MnTe₅ (Cmmm) was studied in ML-r²SCAN+rVV10, where its wavelength of the dip in reflectivity equals 507 nm.